Estimated by a model fitted to DFT

Calculations on the Sn-terminated SrSnO3(010) (orthorhombic perovskite structure)–Rh(111) interface with estimated r²SCAN+rVV10 (remark: this method failed a lab check: a work of adhesion's change between two substrates) yield a reversible work per unit area to separate the interface into two free surfaces of 2.2 J m⁻².
Calculations on a rhombohedral MoB2(10-11)/hexagonal NbSe2(0001) junction with estimated r²SCAN+rVV10 yield a work per unit area to separate the interface into two free surfaces of 2 J m⁻².
Calculations on a rhombohedral PdCoO2(01-15)/cubic BaS(100) junction with estimated r²SCAN+rVV10 (remark: this method failed a lab check: work of separation) yield a work per unit area to separate the interface into two free surfaces of 1.1 J m⁻².
Calculations on P63/mmc Co(0001) on Cmcm LaRh(001) with estimated r²SCAN+rVV10 yield a work per unit area to separate the interface into two free surfaces of 2.7 J m⁻².